# A fitted model's guesses for materials that may not exist

[ML-r2SCAN] amorphous S66W34 oxynitride with 66% N (remark: a learned potential made the glass): ε_s = 11
[ML-r²SCAN+rVV10 with HSE06 band edges] CaO(001) with an Ir(111) overlayer: n-SBH = 3.3 eV
[ML-r²SCAN with HSE06's shift] amorphous Sb62As11S27 (remark: a learned potential made the glass; this method failed a lab check): estimated optical band gap (Tauc) = 0.4 eV
[ML-r²SCAN+rVV10] Y2BeTe4 (Pnma), (111) surface: surface energy σ = 0.6 J/m²
[ML-r2SCAN] As3NbOSr3 (Pnma, #62): formation energy per atom = -1.7 eV/atom
[ML-r²SCAN+U] F4InV(010) slab (P2/c, #13), from the bulk band edges: ionization potential = 5.1 eV
[ML-r²SCAN+rVV10] CoAl(110) on La-ended La2SiO5(010) (X1 oxyorthosilicate structure) (remark: this method failed a lab check): work of separation (WoS) = 1.0 J/m²
[ML-HSE06] AgCuCdSiS4 (I-4): formation energy per atom = -0.6 eV/atom